Machine-learning estimates, not calculations

Compound	Symmetry	System	Theory	Remark	Result
monoclinic HfO2	P21/c	F_O-Na_Hf complex	surrogate HSE06	shallow levels aren't counted	trap level E_t − E_v (+1/+2) 0.29 eV
4H-SiC	P63mc	Co_i-F_i complex	ML-HSE06	-	pair binding energy (energy released on pairing) for Co_i• + F_i′ → (Co_i-F_i)× 0.95 eV
zinc-blende ZnS	F-43m	Ag on Zn's site next to interstitial N	ML-estimated HSE06	shallow levels aren't counted	trap level E_t − E_v (+1/+2) 0.01 eV
ceria (CeO2)	Fm-3m	Al on Ce's site next to interstitial N	ML-estimated HSE06	shallow levels aren't counted	trap level E_t − E_v (0/+1) 2.11 eV
anatase TiO2	I41/amd	Re_i migration, charge state +3	surrogate HSE06	-	migration barrier 1.91 eV
wurtzite AlN	P63mc	As_N-B_Al complex	ML-predicted HSE06	-	pair binding energy (energy released on pairing) for Fermi level at the conduction band minimum 1.19 eV
alpha-quartz SiO2	-	Mg_Si-Na_Si complex	ML-predicted HSE06	-	pair binding energy (energy released on pairing) for Fermi level at the valence band maximum 2.6 eV
zinc-blende GaSb	F-43m	Lu_i migration, charge state +1	surrogate HSE06	-	migration barrier 1.39 eV